# Output of a DFT surrogate (not simulated directly)

Crystal  Symmetry  Theory  Mean electron mass [electron masses]
Si14H8I2  P21  ML-r2SCAN+rVV10  0.73
SrMgOsO6  P-3m1  ML-r²SCAN  1.46
C20H32Cl9Ga3P4  P1  ML-r2SCAN+rVV10  4.8
Rb2IrF6  P-3m1  ML-r2SCAN+U  29